# ML estimates for real and hypothetical materials

[ML-HSE06 hybrid DFT] Li2WSe4 [No. 82]: estimated band gap Eg = 1.9 eV
[ML-r2SCAN meta-GGA] UNb8Al4 [I4/mmm], (112) surface: E_surf = 2.1 J/m^2
[ML-HSE06+SOC] GaAs/Al0.1875Ga0.8125As0.875P0.125, pseudomorphic on GaAs(001) (remark: this method failed a lab check): conduction band offset (Al0.1875Ga0.8125As0.875P0.125 relative to GaAs) = 0.2 eV
[an ML model of a dielectric-dependent hybrid+SOC] β-Al0.75In0.25GaO3/β-In0.5Ga1.5O3 on β-Al0.25Ga1.75O3(010) (remark: this method failed a lab check): valence band offset (β-Al0.75In0.25GaO3 relative to β-In0.5Ga1.5O3) = 0.0 eV
[ML-r2SCAN+rVV10 with HSE06 band edges] bcc Nb(110) contact on orthorhombic MgTe2O5(010) (remark: this method failed a lab check): electron Schottky barrier = 1.7 eV
[ML-r2SCAN0] RaSiO3 [No. 19]: estimated band gap Eg = 7.1 eV
[ML-DD-r2SCANH with spin-orbit coupling] Li2TlInS4 [I-4]: estimated band gap Eg = 3.1 eV
[ML-r2SCAN+rVV10 with HSE06 band edges] Fm-3m Rh2P(100) on R3m BaTiO3(11-20) (remark: this method failed a lab check): electron Schottky barrier = 0.4 eV
[ML-r2SCAN meta-GGA] amorphous HfSiO4 covered by largely disordered Ti3Sc (remark: a learned potential made the glass; this method failed a lab check): WF_eff = 3.8 eV
[ML-HSE06 hybrid DFT] Ga4AlSe6 [No. 9]: estimated band gap Eg = 1.8 eV
[ML-r2SCAN+rVV10] Mn2GeBr6 [No. 162]: CBM effective mass = 1.5 m_e
[ML-r2SCAN+rVV10] SrEr2Te4 [No. 10]: E_f = -1.8 eV/atom
[ML-r2SCAN+rVV10] HfSr2Se4 [R-3m], (0001) surface: E_surf = 0.1 J/m^2
[ML-DFT (PBEsol)] Hf2Au3Pd5 [No. 36]: intrinsic resistivity at 300 K = 26 μΩ cm
[ML-r2SCAN+rVV10 with HSE06 band edges] VN(100)–monolayer MoSe2 interface (remark: this method failed a lab check): electron Schottky barrier = 0.3 eV
[ML-r2SCAN meta-GGA] Fe3Pt2(02-21) [No. 166]: E_surf = 2.0 J/m^2
[ML-r2SCAN meta-GGA] non-crystalline Si0.52Al0.37B0.11O1.132N0.419 (remark: a learned potential made the glass): static relative permittivity εr = 6.4
[ML-r2SCAN+rVV10] BeAl6Zn2Si3P12(112) [No. 82]: E_surf = 1.3 J/m^2
[ML-r2SCAN with HSE06 band edges] Ba3Si2O7 [I4/mmm], interstitial O (remark: further charges may be stable): trap level Et − Ev (+/0) = 0.7 eV
[ML-r2SCAN+rVV10] CuMg2InSe4 [I-42m]: estimated band gap Eg = 1.1 eV
[ML-r2SCAN+rVV10 with HSE06 band edges] hexagonal Nb3Te4(10-10) contact on palmierite-type Ba3P2O8(0001) (remark: this method failed a lab check): electron Schottky barrier = 3.3 eV
[ML-r2SCAN meta-GGA] a-Fe59Nb31Co10 (remark: a learned potential made the glass): energy of formation ΔEf = 0.1 eV/atom
[ML-r2SCAN+rVV10] Tl(0001) on B-ended ScB2(0001) (aluminium diboride structure) (remark: this method failed a lab check): interfacial work of separation = 2.0 J/m^2
[ML-DD-RSH-CAM] KIn4I5 [No. 87], In vacancy (V_{In}) (remark: further charges may be stable): trap level Et − Ev (0/−) = 0.2 eV
[ML-r2SCAN meta-GGA] Sn3P2O [No. 8]: shear modulus = 20 GPa
[ML-r2SCAN meta-GGA] Ag6InAl [P4/mmm]: plasma energy = 8.0 eV
[ML-r2SCAN+U] Th12CoO20 [No. 23]: effective mass of holes = 6 m_e
[an ML model of a dielectric-dependent hybrid+SOC] Ba0.5Sr0.5Hf0.25Ti0.75O3/KTaO3, pseudomorphic on KNbO3(001) (remark: this method failed a lab check): conduction band offset (KTaO3 relative to Ba0.5Sr0.5Hf0.25Ti0.75O3) = 0.0 eV
[ML-r2SCAN meta-GGA] Y4Pb2Sb [No. 122]: E_f = -0.9 eV/atom
[ML-r2SCAN+rVV10 with HSE06 band edges] orthorhombic TiP2S6(100)/tetragonal MnO2(100) heterostructure: valence band offset (TiP2S6 relative to MnO2) = 0.8 eV
[ML-r2SCAN+D3] amorphous Ge47Te53 (remark: a learned potential made the glass): estimated Eg (without band tails) = 1.0 eV
[ML-r2SCAN+rVV10 with HSE06 band edges] tetragonal BiOCl(001)/trigonal ZrS2(0001) heterostructure: valence band offset (BiOCl relative to ZrS2) = -1.4 eV